Estimated by a model fitted to DFT

With ML-estimated r2SCAN, we obtain for diffusing Ni interstitials in the +1 charge state in In2O3 (bixbyite) a kinetic barrier to long-range diffusion of 0.66 eV.
Calculations on migration of interstitial W in ZrO2 [P42/nmc] (tetragonal, charge +4) with surrogate r2SCAN yield a migration enthalpy of 2.06 eV.
Calculations on the interstitial Co atom in charge state +2 in bulk hexagonal BN with surrogate r2SCAN yield a hopping barrier for long-range diffusion of 0.37 eV.
Calculations on C interstitial with charge +4 in SnO (tetragonal) with ML-predicted HSE06 yield a diffusion barrier of 1.23 eV.
With surrogate r2SCAN, we obtain for vacancy-mediated Mo diffusion in SiC [F-43m] (3C, on C's site, paired with a vacancy of C, charge -2) a migration enthalpy of 4.47 eV.
With ML-estimated r2SCAN, we obtain for diffusing Si interstitials, q = -2 in AlAs [F-43m] (zinc-blende) a diffusion barrier of 1.04 eV.
With surrogate r2SCAN, we obtain for interstitial Sc with charge +3 in InP [F-43m] (zinc-blende) an energy barrier for diffusion (excluding formation) of 1.66 eV.
Calculations on interstitial Te diffusion in SnO2 [P42/mnm] (rutile, charge 0) with surrogate HSE06 yield a migration energy of 0.67 eV.
Calculations on mobile interstitial Ti carrying total charge 0 in HfO2 [P21/c] (monoclinic) with ML-r2SCAN yield an energy barrier for diffusion (excluding formation) of 2.46 eV.
Calculations on C_O with a neighbouring V_O carrying total charge -2 in GeO2 [P3121] (α-quartz) with ML-estimated r2SCAN yield an energy barrier for diffusion (excluding formation) of 3.56 eV.
With surrogate r2SCAN, we obtain for In migration by the interstitial mechanism in ZnO [P63mc] (wurtzite, charge +3) a hopping barrier for long-range diffusion of 1.08 eV.
Calculations on the +3 state of the interstitial Ga atom in WS2 [P63/mmc] (bulk 2H) with surrogate r2SCAN yield an activation energy for migration of 1.13 eV.
Calculations on Se substituting Ru and migrating via a Ru vacancy in Ru [P63/mmc] (hcp) with surrogate r2SCAN yield an energy barrier for diffusion (excluding formation) of 2.09 eV.
With ML-r2SCAN, we obtain for the -1 state of interstitial Br atoms in rhombohedral YOF a kinetic barrier to long-range diffusion of 1.49 eV.
Calculations on the interstitial Br atom in the +3 charge state in GaP (zinc-blende) with estimated r2SCAN yield a diffusion barrier of 1.72 eV.
With surrogate r2SCAN, we obtain for the S interstitial carrying total charge -2 in Cu2O [Pn-3m] (cuprite) a kinetic barrier to long-range diffusion of 0.4 eV.
With ML-HSE06, we obtain for As in interstitial configuration with charge +5 in rhombohedral LaAlO3 a migration barrier of 2.72 eV.
Calculations on diffusion of interstitial vanadium in anatase titanium dioxide (q=+3) with ML-predicted HSE06 yield a migration barrier of 1.24 eV.
Calculations on interstitially diffusing Mg in charge state 0 in HfZrO4 [Pc] (ordered ferroelectric) with surrogate r2SCAN yield a migration enthalpy of 1.7 eV.
With estimated r2SCAN, we obtain for La in interstitial configuration in the +3 charge state in ZnSe (zinc-blende) a hopping barrier for long-range diffusion of 1.25 eV.
With ML-HSE06, we obtain for S_O with a neighbouring V_O in charge state -2 in Al2O3 (corundum) an activation energy for migration of 5.33 eV.
Calculations on interstitial manganese diffusion in Si [Fd-3m] (diamond-cubic, charge -1) with ML-HSE06 yield a migration barrier of 0.72 eV.
With ML-estimated r2SCAN meta-GGA, we obtain for interstitial vanadium diffusion in zirconium(IV) silicate (ZrSiO4) [#141] (zircon-type, charge state +2) a migration barrier of 0.88 eV.
With ML-predicted r2SCAN, we obtain for Hf substituting Cd and migrating via a Cd vacancy [0] in zinc-blende CdTe an activation energy for migration of 1.6 eV.
With estimated r2SCAN, we obtain for the Pt interstitial carrying total charge +1 in zinc-blende ZnTe a migration barrier of 0.42 eV.
Calculations on the -1 state of Au in interstitial configuration in zinc-blende BAs with ML-predicted r2SCAN yield a migration barrier of 1.16 eV.
With ML-r2SCAN, we obtain for vacancy-assisted Ta on Si sites (with V_Si) in CoSi2 (fluorite-type) a migration barrier of 2.26 eV.
Calculations on O-site Se with an adjacent O vacancy [0] in Y3Al5O12 [Ia-3d] (garnet) with ML-predicted r2SCAN yield a migration energy of 3.68 eV.
Calculations on W migration by the interstitial mechanism in MoS2 [P63/mmc] (bulk 2H, charge +1) with ML-estimated HSE06 yield an energy barrier for diffusion (excluding formation) of 1.48 eV.
With ML-r2SCAN, we obtain for vacancy-assisted Se on Ge sites (with V_Ge) carrying total charge +2 in Ge [Fd-3m] (diamond-cubic) an activation energy for migration of 1.5 eV.
With ML-r2SCAN, we obtain for the B_Ta–V_Ta complex in TaN [P-6m2] (WC-type) a migration barrier of 3.16 eV.
With ML-predicted HSE06, we obtain for the Co interstitial [+3] in rhombohedral LiTaO3 a migration barrier of 2.45 eV.